Calculated results with some random noise added

Task: estimate the approximate HSE06 result for B occupying one Si site and C occupying one O site on neighbouring sites in alpha-quartz SiO2 (remark: B_Si–C_O(-3) has rearranged away from the named sites; B_Si–C_O(-3) may not be converged).
Answer: complex binding energy for total charge -3 -1.35 eV